{"formula": "Hf4Y2Cu5FeO14", "sg": "Cmmm", "xc": "ML-r²SCAN+U", "elastic stiffness constant C33 [GPa]": 306}
{"formula": "triclinic C₂₀H₁₄NiN₁₆S₂", "sg": "No. 2", "xc": "ML-r²SCAN+rVV10", "elastic stiffness constant C33 [GPa]": 34}
{"formula": "monoclinic MgN₃", "sg": "No. 12", "xc": "ML-r2SCAN", "elastic stiffness constant C33 [GPa]": 128}
{"formula": "hexagonal SrBa₄Al₅Sb", "sg": "No. 187", "xc": "ML-r2SCAN", "elastic stiffness constant C33 [GPa]": 66}
{"formula": "Ba4Ca4Ga", "sg": "I4/m", "xc": "ML-r2SCAN", "elastic stiffness constant C33 [GPa]": 22}
{"formula": "La4Al3In8Pt9", "sg": "Pm", "xc": "ML-r2SCAN", "elastic stiffness constant C33 [GPa]": 148}
{"formula": "monoclinic La₂Fe₂C₃", "sg": "No. 12", "xc": "ML-r2SCAN", "elastic stiffness constant C33 [GPa]": 187}
{"formula": "C4H7AgN2O3", "sg": "C2221", "xc": "ML-r²SCAN+rVV10", "elastic stiffness constant C33 [GPa]": 46}
{"formula": "monoclinic Ca₆NbSn₃Pd₁₂Au₉", "sg": "No. 15", "xc": "ML-r2SCAN", "elastic stiffness constant C33 [GPa]": 156}
{"formula": "monoclinic Mg₅In₅Sn₁₄", "sg": "No. 14", "xc": "ML-r2SCAN", "elastic stiffness constant C33 [GPa]": 63}
{"formula": "orthorhombic Y₃ZrPt₂Zn₂Au", "sg": "No. 38", "xc": "ML-r2SCAN", "elastic stiffness constant C33 [GPa]": 153}
{"formula": "GeAs2O4", "sg": "P21/c", "xc": "ML-r2SCAN", "elastic stiffness constant C33 [GPa]": 41}
{"formula": "orthorhombic Sm₃Sb₃Ga", "sg": "No. 63", "xc": "ML-r2SCAN", "elastic stiffness constant C33 [GPa]": 118}
{"formula": "La2Cu2O2SeS", "sg": "P4mm", "xc": "ML-r2SCAN", "elastic stiffness constant C33 [GPa]": 110}
{"formula": "rhombohedral BaCa₂V₂S₈", "sg": "No. 148", "xc": "ML-r2SCAN", "elastic stiffness constant C33 [GPa]": 66}
{"formula": "trigonal SrMn₂Sb₂IF₉", "sg": "No. 162", "xc": "ML-r²SCAN+U", "elastic stiffness constant C33 [GPa]": 49}
{"formula": "tetragonal MgZr₂Au₂", "sg": "No. 127", "xc": "ML-r2SCAN", "elastic stiffness constant C33 [GPa]": 147}
{"formula": "orthorhombic TbFe₆SiGe₃", "sg": "No. 63", "xc": "ML-r2SCAN", "elastic stiffness constant C33 [GPa]": 244}
{"formula": "triclinic Ca₃CdBi₄O₈F₄", "sg": "No. 2", "xc": "ML-r2SCAN", "elastic stiffness constant C33 [GPa]": 89}
{"formula": "orthorhombic CaIr₃Ge₂", "sg": "No. 47", "xc": "ML-r2SCAN", "elastic stiffness constant C33 [GPa]": 341}
{"formula": "rhombohedral CaRu₂Zn", "sg": "No. 166", "xc": "ML-r2SCAN", "elastic stiffness constant C33 [GPa]": 143}
{"formula": "triclinic C₂₆H₃₆N₂O₄", "sg": "No. 2", "xc": "ML-r²SCAN+rVV10", "elastic stiffness constant C33 [GPa]": 24}
{"formula": "tetragonal La₂HfZn₄Si₃", "sg": "No. 115", "xc": "ML-r2SCAN", "elastic stiffness constant C33 [GPa]": 149}
{"formula": "triclinic C₂H₁₆Pt₄O₁₈P₂Sb₂", "sg": "No. 2", "xc": "ML-r²SCAN+rVV10", "elastic stiffness constant C33 [GPa]": 59}